Estimates for ideal, clean interfaces

- cubic YB12(100)/orthorhombic Y3TaO7(010) stack: surrogate r²SCAN+rVV10 (remark: this method failed a lab check: work of separation) work of separation 1.51 J/m^2
- cubic VFeSb(100)/chalcopyrite MgGeP2(001) stack: surrogate r²SCAN+rVV10 work of separation 2.41 J/m^2
- Fm-3m LaH2(111) on R-3c NdAlO3(0001): surrogate r²SCAN+rVV10 (remark: this method failed a lab check: work of separation) work of separation 1.21 J/m^2
- tetragonal TiAlN2(001) [rock salt (100)]/cubic CaS(100) stack: surrogate r²SCAN+rVV10 (remark: this method failed a lab check: work of separation) work of separation 0.84 J/m^2
- orthorhombic perovskite SrNbO3(100)/rhombohedral Bi(01-12) stack: surrogate r²SCAN+rVV10 work of separation 1.31 J/m^2
- tetragonal ZrS(001)/tetragonal Pb2ZrTiO6(110) [perovskite (100)] stack: surrogate r²SCAN+rVV10 (remark: this method failed a lab check: work of separation) work of separation 0.89 J/m^2
- I4/mmm In(101) on P-6m2 ZrTe(10-11): surrogate r²SCAN+rVV10 work of separation 1.72 J/m^2
- cubic YIr2(110)/monoclinic HfSe3(10-1) stack: surrogate r²SCAN+rVV10 (remark: this method failed a lab check: work of separation) work of separation 2.35 J/m^2
- tetragonal Bi2O2Te(103)/cubic SrZrO3(110) stack: surrogate r²SCAN+rVV10 work of separation 1.1 J/m^2
- tetragonal VNi3(001)/rhombohedral Ni3S2(10-11) stack: surrogate r²SCAN+rVV10 work of separation 3.39 J/m^2
- B2 TbZn(111)/cubic ScSb(100) stack: surrogate r²SCAN+rVV10 work of separation 1.77 J/m^2
- tetragonal HgCdTe2(001) [zincblende (100)]/tetragonal PrOI(001) stack: surrogate r²SCAN+rVV10 work of separation 0.19 J/m^2
- hexagonal Ti2AlC(0001)/trigonal ZrTe2(0001) stack: surrogate r²SCAN+rVV10 work of separation 2.13 J/m^2
- cubic GaN(110)/monoclinic Te2O5(100) stack: surrogate r²SCAN+rVV10 work of separation 1.75 J/m^2
- face-centered cubic Pt(111)/orthorhombic Au2O3(010) stack: surrogate r²SCAN+rVV10 (remark: this method failed a lab check: work of separation) work of separation 2.4 J/m^2
- Pd(001)–BiOCl(001) interface: surrogate r²SCAN+rVV10 (remark: this method failed a lab check: a work of adhesion's change between two substrates) work of separation 0.69 J/m^2